These calculated values have been blurred a little, so none is exact.

Within approximate r²SCAN+rVV10 with HSE06 band edges, the conduction offset (film less substrate) for the TiO₂(112) [I4₁/amd]/BiOF(001) [P4/nmm] heterojunction comes to -0.45 eV.
We consider substitutional B on Ge or Si sites at the Ge/Si(001) interface (impurity sheet density 1.69×10¹⁴ cm⁻²), for which the approximate r2SCAN segregation energy (from the interior of Ge) is 0.06 eV.
When B substituting for Si in atomic layer 1 of the interface between amorphous Zr₀.₅₀Si₀.₅₀ and Si (site 2, coordinated by 1 Zr and 3 Si, sample 3) is treated with approximate HSE06 with spin–orbit coupling, the segregation energy from the bulk is about -0.57 eV.
For the Si₀.₇₅Ge₀.₂₅/Si(110) heterostructure with an interfacial Ge or Si atom replaced by Ga (impurity sheet density 1.19×10¹⁴ cm⁻²) (remark: the alloy is an ordered stand-in), the segregation energy (from the interior of Si0.75Ge0.25) at the approximate HSE06 level of theory is 0.03 eV.
Here the metastable transition level above valence band (0/-1) for Hᵢ in zinc-blende SiGe (F4̄3m, modeled as an ordered alloy) is given by approximate r2SCAN as about 0.20 eV.
Within the approximate r²SCAN (VASP, relaxed) approximation, the shift of the electron barrier for P for Ge in plane 4 (site 4, with 3 Ge and 1 Si as neighbours) at a contact of amorphous Ti0.50(Si,Ge)0.50 on Si0.5Ge0.5, sample 4 takes the value about -0.51 eV.
When Na_{Mg}–F_{O} in MgO is treated with approximate HSE06, the binding energy (positive if they attract) (between neutral defects) is about 7.21 eV.
Here the unrelaxed work of separation for Hf3Ru on amorphous ZrO2 (remark: a learned potential made the glass) is given by approximate r2SCAN as about 4.5 J/m².
System: 1L-WS₂/1L-PdSe₂; functional: approximate r²SCAN+rVV10 with HSE06 band edges; electron barrier from the lower sheet into the upper: about -0.13 eV.
The approximate r2SCAN functional places the binding energy (positive if they attract) (Ca_Ga(-1) + v_Ga(+1) → Ca_Ga–v_Ga(0)) for V_{Ga}–Ca_{Ga} in GaN (remark: the host may rearrange around Ca_Ga–v_Ga(0); Ca_Ga–v_Ga can rearrange into a lower defect) at 1.1 eV.
The value we adopt for the approximate HSE06 transition level below conduction band (+1/-1) of Si on Hf's site next to interstitial H in HfSiO4 (I41/amd) is 2.5 eV.
For the valence offset (film less substrate) of the Ca₃BN₃(110) [P4/mmm]/Y₂SiO₅(111̄) [C2/c] heterojunction, approximate r²SCAN+rVV10 with HSE06 band edges yields about 4.0 eV.
The predicted binding energy (positive if they attract) (between neutral defects) for F on S's site next to N on S's site in 2H-MoS2 (P63/mmc), using approximate HSE06, is about 1.58 eV.
What does approximate r²SCAN+rVV10 give for the unrelaxed work of separation of 1L-TiS₃ supported on Os(0001) (remark: the sheet didn't stay whole)? 3.2 J/m².
The predicted binding energy (positive if they attract) (between neutral defects) for N_{O}–In_{Sn} in romarchite (SnO), using approximate HSE06, is about 0.25 eV.
